These calculated values have been blurred a little, so none is exact.

The association energy (F_O^{+} + V_Ge^{3-} ⇌ (F_O–V_Ge)^{2-}, energy released on pairing) obtained with approximate r2SCAN meta-GGA for F on O's site next to a vacancy of Ge in rutile GeO2 (P42/mnm) (remark: F_O–v_Ge can rearrange into a lower defect; v_Ge can rearrange into a lower defect) is about 2.41 eV.
The predicted association energy (V_Si^{2-} + Li_i^{+} ⇌ (V_Si–Li_i)^{-}, energy released on pairing) for a vacancy of Si next to interstitial Li in diamond cubic Si (Fd-3m) (remark: the atom fills the vacancy; the host may rearrange around v_Si(-2)), using approximate HSE06 hybrid DFT, is 1.41 eV.
As for a Ti-on-Hf substitution complexed with the H interstitial (Ti_Hf–H_i) in HfO2 (Pca21), the association energy (Ti_Hf^{-} + H_i^{+} ⇌ (Ti_Hf–H_i)^{0}, energy released on pairing) with approximate r2SCAN meta-GGA comes out at about 0.8 eV.
The approximate r2SCAN meta-GGA functional places the association energy (Bi_Si^{+} + F_i^{-} ⇌ (Bi_Si–F_i)^{0}, energy released on pairing) for a substitutional Bi impurity complexed with the F interstitial (Bi_Si–F_i) in diamond cubic Si (Fd-3m) at 0.68 eV.
Going by approximate HSE06 hybrid DFT, the association energy (Al_Sn^{-} + Zn_Sn^{0} ⇌ (Al_Sn–Zn_Sn)^{-}, energy released on pairing) for an Al-on-Sn substitution complexed with a Zn-on-Sn substitution (AlSn–ZnSn) in rutile SnO2 (P42/mnm) (remark: the host may rearrange around Al_Sn–Zn_Sn(-1)) should be 0.78 eV.
Approximate HSE06 hybrid DFT predicts the association energy (Fermi level at the valence band maximum, energy released on pairing) for a S-on-N substitution complexed with a Sc-on-Al substitution (SN–ScAl) in wurtzite AlN to be 0.0 eV.
For a substitutional Si impurity complexed with the H interstitial (Si_C–H_i) in C (Fd-3m), the approximate HSE06 hybrid DFT association energy (Fermi level at the conduction band minimum, energy released on pairing) is 0.0 eV.
With the approximate HSE06 hybrid DFT functional, the association energy (Nb_Ti^{+} + V_Ti^{4-} ⇌ (Nb_Ti–V_Ti)^{3-}, energy released on pairing) for a Nb-on-Ti substitution complexed with a Ti vacancy (NbTi–VTi) in anatase TiO2 (I41/amd) works out to 0.47 eV.
Going by approximate HSE06 hybrid DFT, the association energy (Hf_Ge^{0} + V_O^{2+} ⇌ (Hf_Ge–V_O)^{2+}, energy released on pairing) for a Hf-on-Ge substitution complexed with an O vacancy (HfGe–VO) in quartz-type GeO2 should be 0.9 eV.
[approximate HSE06 hybrid DFT] The association energy (In_Hf^{-} + Si_Hf^{+} ⇌ (In_Hf–Si_Hf)^{0}, energy released on pairing) for In on Hf's site next to Si on Hf's site in monoclinic HfO2 (P21/c) is about 1.14 eV.
Entry for an Al vacancy complexed with the H interstitial (V_Al–H_i) in sapphire (Al2O3) (remark: v_Al can rearrange into a lower defect): approximate HSE06 hybrid DFT association energy (V_Al^{2-} + H_i^{+} ⇌ (V_Al–H_i)^{-}, energy released on pairing) = about 2.36 eV.
